# Neural-network predictions for materials that may not exist (not calculations)

[ML-r2SCAN with hybrid band edges] GaN channel with an a-Mg2Tm2O5 dielectric (remark: a learned potential made the glass; this method failed a lab check; 4f levels left out): electron injection barrier = 1.18 eV